Cu3Au(111)–NaTaO3(001) interface
functional: ML-r2SCAN+rVV10
remark: this method failed a lab check
interface separation energy: 0.75 J m⁻²

Be(0001)–LaOCl(001) interface
functional: ML-r2SCAN+rVV10
remark: this method failed a lab check
interface separation energy: 0.22 J m⁻²

W(110) on SrMoO4(112) (scheelite structure)
functional: ML-r2SCAN+rVV10
remark: this method failed a lab check
interface separation energy: 1.35 J m⁻²

Ir(001) on CoSi2(110) (fluorite structure)
functional: ML-r2SCAN+rVV10
remark: this method failed a lab check
interface separation energy: 5.26 J m⁻²

Be(0001)–Ta2C(01−11) interface
functional: ML-r2SCAN+rVV10
remark: this method failed a lab check
interface separation energy: 3.43 J m⁻²

Rh(111)–NbSi2(0001) interface
functional: ML-r2SCAN+rVV10
remark: this method failed a lab check
interface separation energy: 5.44 J m⁻²

Pb(111) on W2B(101) (CuAl2 structure)
functional: ML-r2SCAN+rVV10
remark: this method failed a lab check
interface separation energy: 2.40 J m⁻²

Ir(111)–MoC(10−11) interface
functional: ML-r2SCAN+rVV10
remark: this method failed a lab check
interface separation energy: 4.60 J m⁻²

Cr(110)–KCl(001) interface
functional: ML-r2SCAN+rVV10
remark: this method failed a lab check
interface separation energy: 0.42 J m⁻²

Ta(110) on LiNbO3(11−20) (lithium niobate structure)
functional: ML-r2SCAN+rVV10
remark: this method failed a lab check
interface separation energy: 2.73 J m⁻²

Os(0001)–Mg2SiO4(100) interface
functional: ML-r2SCAN+rVV10
remark: this method failed a lab check
interface separation energy: 1.01 J m⁻²

Fe(110)–Re-terminated ReB2(0001) interface
functional: ML-r2SCAN+rVV10
remark: this method failed a lab check
interface separation energy: 5.27 J m⁻²